VTiYO6 (P3) by ML-r²SCAN shifted to the HSE06 gap => RI at 589 nm (along c) 2.21